| crystal | symmetry | case | theory | remark | result |
|---|---|---|---|---|---|
| V3Ge on Si(001), with segregated Be | - | - | ML-r2SCAN with HSE06 band edges | this method failed a lab check | n-SBH 0.5 eV |
| monoclinic KLaPdO3 | C2/m | at 300 K | ML-DFT (r2SCAN) | - | κ_lat without phonon-isotope scattering 4 W/mK |
| rhombohedral Ba2SrUO6 | R-3 | (11-20) face | ML-DFT (r2SCAN) | - | γ_surf 0.8 J/m^2 |
| LaAu3Zn5 | P21/m | - | ML-DFT (r2SCAN) | - | plasma energy 4.4 eV |
| TaW2N5 | P3 | - | ML-DFT (r2SCAN) | - | formation energy per atom -0.7 eV/atom |
| Al2Ge2Se5 | Cmc21 | (130) surface, from the bulk band edges | ML-hybrid DFT (HSE06) | - | ionization potential 5.7 eV |
| rhombohedral K2PbNb6Br18 | R-3 | (01-18) face, from the bulk band edges | ML-hybrid DFT (HSE06) | - | ionization potential 5.3 eV |
| triclinic Ca16Ge15O48F | P-1 | - | ML-r2SCANh | - | formation energy per atom -2.5 eV/atom |
| interface of ZnTe with Cd0.0625Zn0.375Mg0.5625Se0.8125Te0.1875, (110) orientation, at the in-plane lattice constant of ZnTe | - | - | ML-HSE06 + spin-orbit coupling | this method failed a lab check | valence band discontinuity ΔE_v (positive if higher in ZnTe) 0.9 eV |
| cubic TlSc3O6 | Ia-3 | pair of Tl_Sc and Sc_Tl antisite defects, charge: 0 | ML-DFT (r2SCAN) | - | antisite pair formation energy (nearby sites) 0.7 eV |
| amorphous Ti49Nb48Si3 oxide | - | - | ML-r2SCAN+rVV10 | a learned potential made the glass | density 4.1 g/cm³ |
| cubic SrSnO3 | Pm-3m | pair of Sr_Sn and Sn_Sr antisite defects, charge: 0 | ML-DFT (r2SCAN) | - | antisite pair formation energy (nearby sites) 5.6 eV |
| Co(0001) [P63/mmc] contact to Li2CN2(101) [I4/mmm] | - | - | ML-r2SCAN+rVV10 with HSE06 band edges | this method failed a lab check | n-SBH 2.4 eV |
| triclinic LiHfSn3H3O10 | P1 | pair of Hf_Sn and Sn_Hf antisite defects, charge: 0 | ML-DFT (r2SCAN) | - | antisite pair formation energy (nearby sites) -0.1 eV |
| Ta5B3 | I4/mcm | (110) surface | an ML model of the study of adsorption in HSE06 (starting from r2SCAN's structures) | - | oxygen adsorption energy calculated with the HSE06 hybrid functional -2.7 eV |
| a-SiO2 with a crystalline NbC metal gate | - | - | ML-DFT (r2SCAN) | a learned potential made the glass | ideal work of separation with unrelaxed surfaces 0.9 J/m^2 |
| I4/mmm Sr4P2O(101) on P4mm BaTiO3(210) | - | - | ML-r2SCAN+rVV10 with HSE06 band edges | - | valence band discontinuity ΔE_v (positive if higher in Sr4P2O) 2.3 eV |
| NbIr on an In2AsP(110) substrate | - | - | ML-DFT (r2SCAN) | - | interfacial energy σ 0.8 J/m^2 |
| Ta3Se2Br9O | Imm2 | (110) surface | an ML model of the study of adsorption in HSE06+D4 (starting from r2SCAN+rVV10's structures) | - | H adsorption energy (HSE06+D4) 0.6 eV |
| Ba2AsH | P21/c | - | ML-r2SCAN+rVV10 | - | effective hole mass 1.0 m₀ |
| LaY5N6 | Amm2 | - | ML-DFT (r2SCAN) | - | average electron effective mass 0.27 m₀ |
| cubic BaSrAgBi | F-43m | - | ML-r2SCAN+rVV10 | - | modulus of elasticity in shear 19 GPa |
| monoclinic YAgSe2 | Pm | - | ML-r2SCAN+rVV10 | - | formation energy per atom -1.4 eV/atom |
| tetragonal Ti2Si | I4/m | (111) face | ML-DFT (r2SCAN) | - | electron work function 3.9 eV |